Q: What does ML-r2SCAN give for Sc5Pd4Pt [P4/mmm]?
A: The plasma frequency ω_p is 6.15 eV.